Within ML-hybrid DFT (HSE06), SmScN2 (10-17) (R-3m) (from the bulk band edges) (remark: 4f levels left out) is found to have an ionization potential of 3.07 eV.

crystalline NbC/a-SiO2 was studied in ML-DFT (r2SCAN) (remark: a learned potential made the glass; this method failed a lab check), where its effective work function equals 4.05 eV.

Al0.6875Ga0.3125As/In0.9375Ga0.0625P, pseudomorphic on CdS0.6875Te0.3125(001) was studied in ML-HSE06 + spin-orbit coupling (remark: this method failed a lab check), where its electron barrier from the first layer into the second equals -0.42 eV.

Within ML-r2SCAN+rVV10, CsAuNpTe3 (Cmcm) is found to have a mean electron effective mass of 3.7 electron masses.